Machine-learning estimates, not calculations

With ML-predicted r2SCAN, we obtain for vacancy-assisted Mo on Si sites (with V_Si) with charge 0 in SiC (F-43m) (3C) a diffusion barrier of 5.03 eV.

With surrogate HSE06, we obtain for Cu on Hf's site next to interstitial H in HfO2 (Pca21) (remark: shallow levels aren't counted) a transition level above valence band (+1/0) of 0.75 eV.